Bi (R-3), (0001) surface; ML-r2SCAN; surface energy 0.15 J/m²
single-layer WSSe (Se side down)/Ag(111) interface; ML-r2SCAN+rVV10 with HSE06 band edges (remark: this method failed a lab check); electron barrier 0.70 eV
Cu3Ca7O19 (#176); ML-DD-RSH-CAM with spin-orbit coupling; estimated band gap 2.79 eV
NaMn3CrTe5 (#40); ML-r2SCAN+rVV10; mean linear thermal expansion at 300 K 18.4 ppm/K
interface of GaSb with In0.25Al0.6875Ga0.0625As on a (001) In0.1875Al0.8125Sb substrate; ML-HSE06+SOC (remark: this method failed a lab check); electron barrier from the first layer into the second -0.08 eV
HfRh (#55); ML-r2SCAN; shear modulus 42.9 GPa
P213 CoSi(110) deposited on P4/nmm SnO(001); ML-r2SCAN+rVV10 with HSE06 band edges (remark: this method failed a lab check); electron barrier -0.16 eV
NbTi (Cmcm); ML-r2SCAN, quasi-harmonic to first order; mean linear thermal expansion at 300 K by r2SCAN 7.3 10⁻⁶/K
HfSnS3 (#62), Nb_{Hf} defect; ML-r2SCAN+rVV10 with HSE06 band edges (remark: further charges may be stable); transition level above valence band (0/-1) 1.20 eV
Ta3V2Ni3H11 (#5); ML-r2SCAN; formation energy -0.17 eV per atom
Tb2ZnS4(100) surface (#62); ML-r2SCAN; surface energy 0.67 J/m²
LaH3C3NO(001) surface (#62); ML-RPBE; adsorption energy of S by RPBE 0.32 eV
largely disordered MoNb gate on HfO2, with 4.5 interfacial O atoms per nm²; ML-r2SCAN (remark: a learned potential made the glass); unrelaxed work of separation 3.00 J/m²
interface of KNbO3 with SrTi0.75Hf0.25O3 on a (001) SrTiO3 substrate; an ML model of a dielectric-dependent hybrid+SOC (remark: this method failed a lab check); electron barrier from the first layer into the second 0.78 eV
Fe8In (#139); ML-r2SCAN+rVV10; estimated band gap 0.00 eV
InAl2P3 (#156); ML-r2SCAN; bulk modulus 82 GPa
Ca4AlIn2Ni6Sn9 (#25); ML-r2SCAN; estimated band gap 0.00 eV
MgSb2O6 (P-31m); ML-HSE06; electronic permittivity 3.42
Nb2Rh9Zn (P4/mmm); ML-r2SCAN; shear modulus 132 GPa
Nb93Co3B4 glass (at.%); ML-r2SCAN (remark: a learned potential made the glass; the modulus is about 15% above a fully relaxed glass's); Young's modulus 103 GPa
Y6Zn2Co(0001) surface (#189); ML-r2SCAN+rVV10; work function 2.95 eV
CoGeS3 (Cc); ML-r2SCAN+rVV10; estimated band gap 1.05 eV
Y2Hf3N6 (#215); ML-r2SCAN; estimated band gap 0.92 eV
Na2H2P2O7 (Fddd); ML-r2SCAN+U; estimated band gap 6.10 eV
NiPtSi2(011) surface (#11); ML-RPBE; adsorption energy of CO by RPBE -0.53 eV
NiTi3Sn2(PO4)6 (#146); ML-r2SCAN+U (remark: without LO-TO splitting); highest zone-center phonon frequency 1236 cm⁻¹
interface of PbSnO3 with CaTiO3 on a (001) PbZr0.25Sn0.75O3 substrate; an ML model of a dielectric-dependent hybrid+SOC (remark: this method failed a lab check); hole barrier from the first layer into the second 0.36 eV
Ti3CrN6 (#2); ML-r2SCAN; bulk modulus 220 GPa
Al0.52Si0.48O1.079N0.441 glass; ML-r2SCAN with HSE06's shift (remark: a learned potential made the glass; this method failed a lab check); estimated Tauc gap 5.37 eV
SnAs2O3Cl8 (#2); ML-r2SCAN+rVV10; estimated band gap 3.08 eV
Cu2HgBr4 (#121); ML-r2SCAN+rVV10; hole mass 2.15 m_e
NbWCo4 (F-43m), (311) surface; ML-r2SCAN; work function 4.41 eV